A fitted model's guesses for materials that may not exist.

ML-RPBE predicts that the (100) face of Nb2V3O12 [#60] has an adsorption energy of Cl by RPBE of -0.62 eV.